Surrogate-model predictions

Compound & Symmetry & Case & Functional & Result \\
\hline
alpha-quartz GeO2 & P3121 & vacancy of Ge next to interstitial Co & estimated HSE06 & binding energy ((V$_{Ge}$–Co$_{i}$)$^{-2}$ formed from V$_{Ge}^{-3}$ + Co$_{i}^{+1}$, positive = bound) 4.74 eV \\
α-quartz SiO2 & P3221 & Ga on Si's site next to Li on Si's site & estimated HSE06 & binding energy ((Ga$_{Si}$–Li$_{Si}$)$^{0}$ formed from Ga$_{Si}^{-1}$ + Li$_{Si}^{+1}$, positive = bound) 2.02 eV \\
w-AlN & - & Sc$_{Al}$–Be$_{Al}$ & estimated HSE06 & binding energy ((Be$_{Al}$–Sc$_{Al}$)$^{-1}$ formed from Be$_{Al}^{-1}$ + Sc$_{Al}^{0}$, positive = bound) 0.1 eV \\
h-BN & P6$_3$/mmc & F$_{i}$–C$_{N}$ & estimated HSE06 & binding energy ((C$_{N}$–F$_{i}$)$^{-2}$ formed from C$_{N}^{-1}$ + F$_{i}^{-1}$, positive = bound) -0.87 eV \\